ML estimates for possibly hypothetical materials

[ML-r2SCAN] CoInTiS3 in P2_1/m: highest polar LO phonon frequency = 392 cm-1
[ML-r2SCAN] Cu2HgSiO3S in Cm: highest polar LO phonon frequency = 957 cm-1
[ML-r2SCAN] Li2Si2HgSe5 in P3: highest polar LO phonon frequency = 498 cm-1
[ML-r2SCAN and r2SCAN+rVV10] NaErSe2 in R-3m: highest polar LO phonon frequency = 226 cm-1
[ML-r2SCAN and r2SCAN+rVV10] NaNdTe2 in R-3m: highest polar LO phonon frequency = 182 cm-1
[ML-r2SCAN+U and HSE06] Cd2FeRh3O8 in R-3m: highest polar LO phonon frequency = 639 cm-1
[ML-PBEsol+U] Sr3CaMnO6 in R-3c: highest polar LO phonon frequency = 600 cm-1
[ML-r2SCAN] ZnTiO3 in R3c: highest polar LO phonon frequency = 786 cm-1
[ML-r2SCAN+rVV10 and r2SCAN] CsTmSiS4 in P2_12_12_1: highest polar LO phonon frequency = 584 cm-1
[ML-r2SCAN] AlGaHgSe4 in C2/m: highest polar LO phonon frequency = 393 cm-1
[ML-r2SCAN] AlOF in Fddd: highest polar LO phonon frequency = 933 cm-1
[ML-r2SCAN+U and HSE06] Zn2AuAc3O8 in R-3m: highest polar LO phonon frequency = 662 cm-1
[ML-r2SCAN and HSE06] PuOCl in P4/nmm: highest polar LO phonon frequency = 531 cm-1
[ML-r2SCAN and r2SCAN+rVV10] Sn4TeSe2S in P-1: highest polar LO phonon frequency = 237 cm-1
[ML-r2SCAN and r2SCAN+rVV10] Bi2Mg6O9 in P-1: highest polar LO phonon frequency = 727 cm-1
[ML-r2SCAN+U and HSE06] Na14Mn2N9 in P2_1: highest polar LO phonon frequency = 857 cm-1